Ba3Zn3CdBi2Cl2O9 in Cc, evaluated at temperature T = 300 K by ML-r2SCAN meta-GGA → phonon thermal conductivity of the isotopically pure crystal 0.93 W/m·K